monoclinic ZnHfTa$_2$O$_8$ (No. 15) | ML-DFT (r2SCAN) | predicted energy gap: 4.34 eV
orthorhombic Zr$_3$Sc$_3$P$_2$ (No. 62) | ML-r²SCAN+rVV10 | predicted energy gap: 0.00 eV